| Crystal | Symmetry | Case | Method | Remark | Result |
|---|---|---|---|---|---|
| KSb | P21/c | Er on Sb's site, in the growth that favours it most | ML-r²SCAN+rVV10 with HSE06 band edges | further charges may be stable | formation energy with the Fermi level at midgap 2.65 eV |
| Tl2PtBr4 | Cmmm | - | ML-r²SCAN+rVV10 | - | hole mass 0.83 m_e |